Surrogate-model predictions

film of Ti2C(100) on Al(100); ML-r²SCAN+rVV10; ideal work of separation 2.8 J/m^2
film of LaBO3(011) on K3P(0001); ML-r²SCAN+rVV10; ideal work of separation 1 J/m^2
film of Zr2Si(001) on tetragonal MoO2(001); ML-r²SCAN+rVV10; ideal work of separation 4.4 J/m^2
CuAu(101) on BaO(110) (rock salt structure); ML-r²SCAN+rVV10 (remark: this method failed a lab check: a work of adhesion's change between two substrates); ideal work of separation 1 J/m^2
film of tetragonal YSi2(103) on TiAl3(101); ML-r²SCAN+rVV10; ideal work of separation 2.7 J/m^2
film of TiO(001) on Be(0001); ML-r²SCAN+rVV10; ideal work of separation 2.4 J/m^2
film of V3B2(100) on LuNbO4(110); ML-r²SCAN+rVV10 (remark: this method failed a lab check: work of separation); ideal work of separation 2 J/m^2
Pm-3m HoHg(110) on Pm-3m PrMg(100); ML-r²SCAN+rVV10; ideal work of separation 1.9 J/m^2
film of YPt3(100) on In(110); ML-r²SCAN+rVV10; ideal work of separation 3.4 J/m^2
film of Nb5Se4(100) on PtTe2(0001); ML-r²SCAN+rVV10; ideal work of separation 0.3 J/m^2
film of Bi2OS2(001) on RbBr(100); ML-r²SCAN+rVV10; ideal work of separation 0.2 J/m^2
Pm-3m PrHg(110) on P63/mmc Mo2GaC(0001); ML-r²SCAN+rVV10; ideal work of separation 3.2 J/m^2